# Approximate values from a learned model

α-PbO2-type ZnF2, at 300 K
functional: ML-r²SCAN
mode-heat-capacity-weighted average anharmonic linewidth as a percentage of frequency: 3.19

CaMg3Al8Se8O8 (space group R-3m), at 300 K
functional: ML-r2SCAN+rVV10
mode-heat-capacity-weighted average anharmonic linewidth as a percentage of frequency: 1.48

triclinic OsP3 (space group P-1), at 300 K
functional: ML-r²SCAN
mode-heat-capacity-weighted average anharmonic linewidth as a percentage of frequency: 0.30

hexagonal TlB12P3 (space group P63mc), at 300 K
functional: ML-r²SCAN
mode-heat-capacity-weighted average anharmonic linewidth as a percentage of frequency: 0.38

monoclinic ThO2 (space group P21/c), at 300 K
functional: ML-r²SCAN
mode-heat-capacity-weighted average anharmonic linewidth as a percentage of frequency: 2.25

trigonal Ni2HgF6 (space group P-31m), at 300 K
functional: ML-r2SCAN+U
mode-heat-capacity-weighted average anharmonic linewidth as a percentage of frequency: 2.71

USbSe4 (space group C2/m), at 300 K
functional: ML-r²SCAN
mode-heat-capacity-weighted average anharmonic linewidth as a percentage of frequency: 2.31

orthorhombic AlTaSrBaN4 (space group Pmn21), at 300 K
functional: ML-r²SCAN
mode-heat-capacity-weighted average anharmonic linewidth as a percentage of frequency: 1.90

Sr2BN2F (space group Pnma), at 300 K
functional: ML-r²SCAN
mode-heat-capacity-weighted average anharmonic linewidth as a percentage of frequency: 2.69

trigonal PtMn2O6 (space group P-31m), at 300 K
functional: ML-r2SCAN+U+rVV10
mode-heat-capacity-weighted average anharmonic linewidth as a percentage of frequency: 0.39

MgZn2S3 (space group Cc), at 300 K
functional: ML-r²SCAN
mode-heat-capacity-weighted average anharmonic linewidth as a percentage of frequency: 1.20

monoclinic ScAg2P2S6 (space group C2/c), at 300 K
functional: ML-r2SCAN+rVV10
mode-heat-capacity-weighted average anharmonic linewidth as a percentage of frequency: 5.15

monoclinic AgBSe2O8 (space group C2/m), at 300 K
functional: ML-r²SCAN
mode-heat-capacity-weighted average anharmonic linewidth as a percentage of frequency: 6.82

rhombohedral GdAgO2 (space group R-3m), at 300 K
functional: ML-r²SCAN
mode-heat-capacity-weighted average anharmonic linewidth as a percentage of frequency: 2.30

tetragonal Rh3LaO6 (space group P-4), at 300 K
functional: ML-r²SCAN
mode-heat-capacity-weighted average anharmonic linewidth as a percentage of frequency: 0.87

triclinic AgMg2P2O8 (space group P-1), at 300 K
functional: ML-r²SCAN
mode-heat-capacity-weighted average anharmonic linewidth as a percentage of frequency: 1.53